Estimates, from a fitted model

# ML-estimated E_g [eV]; ML-estimated volume per atom [Å³]; ML-estimated Debye temperature [K]; ML-estimated thermal conductivity [W/(m K)]; ML-estimated shear modulus μ [GPa]
KSbP$_{0.4}$As$_{1.6}$Se$_6$: 1.6 28.3 155 0.55 9
BiBr$_{0.61}$Cl$_{0.39}$O: 2.8 19.84 181 0.95 26
Cs$_2$AgBi$_{0.7}$P$_{0.3}$Br$_6$: 2.2 35.4 136 0.332 9
Cs$_2$BaNb$_2$Se$_{11}$: 1.5 31.4 155 0.52 10
K0.95Rb0.05SmP4O12: 7.3 13.49 417 1.82 30
Li$_3$La$_3$C$_2$I$_{20}$: 2.7 38.9 112 0.461 5.9
Li$_{0.3}$Na$_{0.7}$SbTe$_2$: 0.50 30.4 167 0.57 13
CdTe0.9Se0.1Sb0.01: 1.4 32.9 162 2.22 14
Ag2Cs2HfS4: 2.9 28.3 174 0.57 14
Ca$_2$MnAs$_2$: 1.2 24.3 296 2.81 32
Cs$_2$NaIrC$_6$N$_6$: 6.2 20.2 198 1.59 10
Cs0.5K0.5SrPS4: 3.8 27.0 218 0.92 12
Mn(BiO$_2$)$_2$: 2.2 16.09 240 1.99 26
K2NaVS4: 2.2 26.4 218 1.12 8
SnH5CI2.43Br0.57N2: 1.7 20.3 147 1.08 5.5
ZnAg$_2$GeS$_4$: 2.5 21.4 254 0.74 20
KBa2Cu3S5 [C2/m]: 0.57 22.5 245 0.73 21
As$_2$Se$_5$: 1.8 27.0 159 1.33 10
O0.001PbS0.049Se0.35Te0.6: 0.28 31.2 167 1.10 24
CsLi0.21W1.79O6: 3.5 15.70 275 1.61 34
MnRu$_2$O$_6$: 0.39 10.22 555 11.5 90
Cs$_3$Bi$_{1.8}$Y$_{0.2}$Cl$_9$: 3.3 33.5 141 0.297 7.3
SrEu2O4 [Cmce]: 3.5 15.27 356 2.94 56
ordered Ag$_2$Te$_{0.5}$S$_{0.5}$: 0.42 21.1 145 0.224 13
KTlS$_2$: 2.3 26.5 179 1.00 14
Zr$_{0.92}$Pt$_{0.08}$Br$_{3.1}$: 1.1 31.5 145 0.87 7.8
Nd2ZnS4: 2.6 22.7 286 1.56 32
Tl3Ge2As5S18: 2.2 24.6 193 0.94 12
In$_{0.3}$Al$_{0.7}$As: 2.0 24.0 329 8.7 37
GdV0.94P0.06O4: 3.7 13.67 400 7.4 48
Ti0.6Hf0.4O2: 3.5 11.10 543 3.48 90
SmIn2P3S12: 2.7 24.2 231 1.20 14